# Predictions of a model fitted to DFT (not simulated directly)

| Compound | Symmetry | Functional | Highest plasma frequency [eV] |
|---|---|---|---|
| Zn2Au3As | Fmmm | ML-r2SCAN meta-GGA | 6.10 |
| Ti₃SiC₂ MAX phase | - | ML-r2SCAN meta-GGA | 4.52 |
| Ca4RhAg2 | R-3m | ML-r2SCAN meta-GGA | 3.47 |
| tetragonal Ni₃Ir₇Pt₂₁Au | I4/mmm | ML-r2SCAN meta-GGA | 4.93 |
| tetragonal Er₂PSe | I4₁/amd | ML-r2SCAN meta-GGA | 5.10 |
| tetragonal Ca₂AgPt₃Si₄ | P-4m2 | ML-r2SCAN meta-GGA | 5.61 |
| Sr2ZnGa | Amm2 | ML-r2SCAN meta-GGA | 4.24 |
| tetragonal Y₂Ni₃AgAl₄ | P-4m2 | ML-r2SCAN meta-GGA | 5.37 |
| monoclinic CrMoPd₁₄ | C2 | ML-r2SCAN meta-GGA | 3.26 |
| tetragonal AgAuPt₅ | P4/mmm | ML-r2SCAN meta-GGA | 6.25 |
| tetragonal SrIrGa₆ | P4/mmm | ML-r2SCAN meta-GGA | 5.75 |
| monoclinic Y₆Sb₅Te | C2/m | ML-r2SCAN+rVV10 | 3.17 |
| tetragonal YIrZn₄Si₂ | P4/mmm | ML-r2SCAN meta-GGA | 4.55 |
| trigonal NbMoCo | P3m1 | ML-r2SCAN meta-GGA | 3.62 |
| orthorhombic Zr₃NbRh₄ | Pmmm | ML-r2SCAN meta-GGA | 5.43 |
| orthorhombic Sr₁₄Ti₁₁C₆ | Pmn2₁ | ML-r2SCAN+rVV10 | 1.54 |
| SrPt3Au9 | C2/m | ML-r2SCAN meta-GGA | 4.74 |
| BaCoPdGe2 | I-4m2 | ML-r2SCAN meta-GGA | 3.01 |
| orthorhombic HfMg₃ScNb₂Zn₂ | Cmce | ML-r2SCAN meta-GGA | 4.15 |
| monoclinic Hf₂Au₆Ga | C2/m | ML-r2SCAN meta-GGA | 4.55 |
| trigonal SrNiIn | P3₁21 | ML-r2SCAN meta-GGA | 3.11 |
| triclinic Pd₃VTe₄ | P-1 | ML-r2SCAN meta-GGA | 2.48 |
| Co3SbTe4 | I-42m | ML-r2SCAN+rVV10 | 1.59 |
| ScHfCu4 | Pmmm | ML-r2SCAN meta-GGA | 5.25 |